Approximate values from a learned model for known or invented materials

With ML-r²SCAN+U, we obtain for Ca4Cu4O11 (space group P1) an electron band mass of 2.29 m0.